Note: every value here is a machine-learned estimate of the named method's result; none was calculated or measured. Some random noise has been added.

System: Sn(100) on Ta-terminated TaB₂(0001) (aluminium diboride structure) with 3.0e14 atoms/cm² of nitrogen between them (remark: this method has passed no lab check, and failed one on pairs that react); functional: estimated r²SCAN+rVV10; interfacial work of separation (both surfaces relaxed, impurity retained by the one that binds it more strongly): 2.4 J m⁻².
Evaluating the work of separation after relaxation for the interface between Y(0001) and MgO(001) (rock salt structure) containing 8.0 oxygen atoms per square nanometre (remark: not checked against measurements) with estimated r²SCAN gives about 0.8 J m⁻².
Based on estimated r²SCAN, the bulk-to-interface transfer energy (dopant energy at the best interface site minus that in the semiconductor) for beryllium at a site normally held by Ge placed at the In (body-centred tetragonal)-on-Ge(111) interface (remark: an idealized interface) is estimated at -0.11 eV.
If estimated r²SCAN is used for an interstitial aluminum atom placed at the NiSb-on-Si(001) interface (remark: an idealized interface), the resulting segregation energy (best interface site versus semiconductor bulk, negative values favour pile-up) is -3.0 eV.
